# Properties predicted by machine learning for materials that may not exist

* Re₂ZrCs₂I₈O₇ (I-4c2, No. 120): ML-r2SCAN meta-GGA electron effective mass 4.8 mₑ
* Sr₄Si₂SnO₁₀ (Cmce, No. 64): ML-HSE06 hybrid DFT E_f -2.85 eV atom⁻¹
* AlGaSe₃ (I4₁/amd, No. 141), (100)-oriented surface: ML-r2SCAN+rVV10 γ_surf 0.35 J/m2
* melt-quenched amorphous Si₁₆.₄Y₁₄Ta₄.₅O₆₅.₁: an ML model of a learned potential volumetric mass density 4.28 g cm⁻³